ML estimates (not first-principles results)

* Si₀.₆₂Ti₀.₂₂B₀.₁₆O₁.₉₂ glass: ML-r2SCAN+rVV10 (remark: a learned potential made the glass) modulus of elasticity 56 GPa
* amorphous Al48Hf28Ti24 oxide: ML-r2SCAN+rVV10 (remark: a learned potential made the glass) modulus of elasticity 147 GPa
* As₂₂B₁₁Ge₅₅In₁₂ glass: ML-r2SCAN+rVV10 (remark: a learned potential made the glass) modulus of elasticity 67 GPa
* Ca₀.₅₄Al₀.₁₈Ge₀.₁₅Y₀.₁₃O₁.₃₀₅ glass: ML-r2SCAN+rVV10 (remark: a learned potential made the glass) modulus of elasticity 84 GPa
* Al₅₁B₂₀O₂₉ glass: ML-r²SCAN (remark: a learned potential made the glass; the modulus is about 15% above a fully relaxed glass's) modulus of elasticity 133 GPa
* As₅Sr₃₆Te₅₉ glass: ML-r2SCAN+rVV10 (remark: a learned potential made the glass) modulus of elasticity 28.0 GPa
* amorphous Si46Zr34Ti20 oxide: ML-r2SCAN+rVV10 (remark: a learned potential made the glass) modulus of elasticity 87 GPa
* Si₀.₅₃Ge₀.₂₁Zn₀.₁₈Ti₀.₀₈O₁.₈₂ glass: ML-r2SCAN+rVV10 (remark: a learned potential made the glass) modulus of elasticity 60 GPa